Estimates for ideal, clean interfaces

According to ML-r2SCAN+rVV10, Na(110) on Si-ended La2SiO5(010) (X1 oxyorthosilicate structure) (remark: this method failed a lab check: a work of adhesion's change between two substrates) has a separation work of 0.6 J/m2. At the ML-r2SCAN+rVV10 level, a film of Ce (001) on Ta-ended CuAl2-type Ta₂B (001) (remark: this method has passed no lab check, and failed one on pairs that react) shows a separation work of 3 J/m2. According to ML-r2SCAN+rVV10, cubic NaF (100)/rhombohedral RbLaO₂ (101̄4) has an ideal work of separation (W_sep) of 0.4 J/m2. At the ML-r2SCAN+rVV10 level, hexagonal TaSi₂ (101̄0)/chalcopyrite AgGaTe₂ (101) (remark: this method failed a lab check: work of separation) shows an ideal work of separation (W_sep) of 1.5 J/m2. At the ML-r2SCAN+rVV10 level, Pnma MoGe2(100) on Pm-3m LaCd(110) shows an ideal work of separation (W_sep) of 2.5 J/m2. According to ML-r2SCAN+rVV10, rhombohedral KLaS₂ (0001)/monoclinic NdCuS₂ (001) has an ideal work of separation (W_sep) of 0.4 J/m2. At the ML-r2SCAN+rVV10 level, cubic LaPt₂ (110)/cubic Ir (110) shows an ideal work of separation (W_sep) of 4.6 J/m2. At the ML-r2SCAN+rVV10 level, cubic KBr (100)/orthorhombic Si₂CN₄ (100) shows an ideal work of separation (W_sep) of 0.4 J/m2. At the ML-r2SCAN+rVV10 level, monoclinic BiVO₄ (110)/cubic Rb₂O (110) shows an ideal work of separation (W_sep) of 1.3 J/m2. According to ML-r2SCAN+rVV10, hexagonal Sr (101̄1)/orthorhombic LaAsTe (001) (remark: this method failed a lab check: work of separation) has an ideal work of separation (W_sep) of 1.4 J/m2. At the ML-r2SCAN+rVV10 level, a film of Cu₃Au (111) on C40-type NbSi₂ (0001) (remark: this method has passed no lab check, and failed one on pairs that react) shows a separation work of 3.2 J/m2. At the ML-r2SCAN+rVV10 level, P6/mmm ThNi2(10-11) on P63/mmc AlTi4N3(0001) shows an ideal work of separation (W_sep) of 3.9 J/m2. At the ML-r2SCAN+rVV10 level, antiperovskite Ti₃AlN (100)/cubic Na₂Se (111) (remark: this method failed a lab check: work of separation) shows an ideal work of separation (W_sep) of 0.6 J/m2. According to ML-r2SCAN+rVV10, TiSi₂ (010) [Cmcm]/L12 ScRh₃ (100) has an ideal work of separation (W_sep) of 5.4 J/m2. At the ML-r2SCAN+rVV10 level, Pm-3m TbHg(110) on P21/c MoO2(100) shows an ideal work of separation (W_sep) of 2.6 J/m2. According to ML-r2SCAN+rVV10, tetragonal Zr₃GeO₈ (001)/monoclinic ScNbO₄ (110) has an ideal work of separation (W_sep) of 1.4 J/m2. According to ML-r2SCAN+rVV10, I4/mmm NbGa3(101) on P21/m In6S7(001) (remark: this method failed a lab check: work of separation) has an ideal work of separation (W_sep) of 1.6 J/m2. At the ML-r2SCAN+rVV10 level, cubic Pd₁₃Te₃ (100)/half-Heusler YPtSb (100) (remark: this method failed a lab check: work of separation) shows an ideal work of separation (W_sep) of 2.5 J/m2. According to ML-r2SCAN+rVV10, hexagonal NiSb (0001)/cubic GaAs (111)A (remark: this method failed a lab check: work of separation) has an ideal work of separation (W_sep) of 2.3 J/m2. At the ML-r2SCAN+rVV10 level, tetragonal Pt₃Ge (101)/monoclinic MoO₂ (010) shows an ideal work of separation (W_sep) of 1.6 J/m2. According to ML-r2SCAN+rVV10, CsCl-type SmRh (110)/body-centered tetragonal In (110) has an ideal work of separation (W_sep) of 2 J/m2. At the ML-r2SCAN+rVV10 level, cubic ZrN (100)/hexagonal TiB₂ (101̄1) shows an ideal work of separation (W_sep) of 2.3 J/m2. According to ML-r2SCAN+rVV10, monoclinic Pt₅Se₄ (001)/cubic SiC₂N₄ (110) (remark: this method failed a lab check: work of separation) has an ideal work of separation (W_sep) of 0.3 J/m2. According to ML-r2SCAN+rVV10, P4/mmm PdHg(110) on C2/m Y2Si2O7(010) (remark: this method failed a lab check: work of separation) has an ideal work of separation (W_sep) of 0.7 J/m2.